A fitted model's guesses for possibly hypothetical materials (not calculations)

| crystal | functional | remark | effective workfunction Φ_eff [eV] |
|---|---|---|---|
| crystalline V₃WN₄ on an a-Al₂O₃ substrate, with 7 interfacial O atoms per nm² | ML-r2SCAN | a learned potential made the glass; this method failed a lab check | 6.1 |
| largely disordered Al3Lu on amorphous HfO2 | ML-r2SCAN | a learned potential made the glass; this method failed a lab check | 3.5 |
| Al3Sn on amorphous HfSiO4 with 4.5 O/nm² between them | ML-r2SCAN | a learned potential made the glass; this method failed a lab check | 4.0 |
| Mo₃Y on an a-HfO₂ substrate, with 4.5 interfacial O atoms per nm² | ML-r2SCAN | a learned potential made the glass; this method failed a lab check | 3.5 |
| Au3Zr on amorphous Al2O3 | ML-r2SCAN | a learned potential made the glass; this method failed a lab check | 4.3 |
| CuNi on amorphous Al2O3 | ML-r2SCAN | a learned potential made the glass; this method failed a lab check | 4.3 |
| crystalline AlN on amorphous HfO2 with 2 O/nm² between them | ML-r2SCAN | a learned potential made the glass; this method failed a lab check | 4.0 |
| Pt3Co on amorphous HfSiO4 | ML-r2SCAN | a learned potential made the glass; this method failed a lab check | 5.3 |
| crystalline LaTa on an a-HfO₂ substrate | ML-r2SCAN | a learned potential made the glass; this method failed a lab check | 3.4 |
| Cu₃Be on an a-HfO₂ substrate, with 7 interfacial O atoms per nm² | ML-r2SCAN | a learned potential made the glass; this method failed a lab check | 4.7 |
| BaNi on an a-ZrO₂ substrate | ML-r2SCAN | a learned potential made the glass; this method failed a lab check | 3.6 |
| BiW on an a-HfO₂ substrate, with 4.5 interfacial O atoms per nm² | ML-r2SCAN | a learned potential made the glass; this method failed a lab check | 4.6 |
| crystalline Ti₃AlC₄ on an a-HfSiO₄ substrate, with 7 interfacial O atoms per nm² | ML-r2SCAN | a learned potential made the glass; this method failed a lab check | 4.2 |
| crystalline NiPt on amorphous SiO2 | ML-r2SCAN | a learned potential made the glass; this method failed a lab check | 5.0 |
| AuPt on an a-HfO₂ substrate | ML-r2SCAN | a learned potential made the glass; this method failed a lab check | 5.1 |
| Pb₃Sn on an a-Al₂O₃ substrate | ML-r2SCAN | a learned potential made the glass; this method failed a lab check | 4.1 |